{"formula": "cubic TiW (111) [bcc (111)]/trigonal SrMg2N2 (0001) stack", "xc": "ML-r²SCAN+rVV10 with HSE06 band edges", "remark": "this method failed a lab check", "n-type barrier height [eV]": 0.9}
{"formula": "L12 NbIr3 (111)/monoclinic Al2O3 (100) stack", "xc": "ML-r²SCAN+rVV10 with HSE06 band edges", "remark": "this method failed a lab check", "n-type barrier height [eV]": 2.7}
{"formula": "fcc Pt (111)/hexagonal BeO (0001)A stack", "xc": "ML-r²SCAN+rVV10 with HSE06 band edges", "remark": "this method failed a lab check", "n-type barrier height [eV]": 5.6}
{"formula": "P63/mmc Pt2Si3(10-10) on F-43m GaP(110)", "xc": "ML-r²SCAN+rVV10 with HSE06 band edges", "remark": "this method failed a lab check", "n-type barrier height [eV]": 1.3}
{"formula": "L21 Co2MnAl (100)/cubic GaN (110) stack", "xc": "ML-r²SCAN+rVV10 with HSE06 band edges", "remark": "this method failed a lab check", "n-type barrier height [eV]": 0.9}
{"formula": "cubic BaMoO3 (110)/monoclinic Cu2SiS3 (010) stack", "xc": "ML-r²SCAN+rVV10 with HSE06 band edges", "remark": "this method failed a lab check", "n-type barrier height [eV]": 1.4}
{"formula": "orthorhombic Ta5B6 (010)/orthorhombic Na2S5 (011) stack", "xc": "ML-r²SCAN+rVV10 with HSE06 band edges", "remark": "this method failed a lab check", "n-type barrier height [eV]": 2.0}
{"formula": "hexagonal Ta2AlC (0001)/half-Heusler LiAlSi (110) stack", "xc": "ML-r²SCAN+rVV10 with HSE06 band edges", "remark": "this method failed a lab check", "n-type barrier height [eV]": 0.0}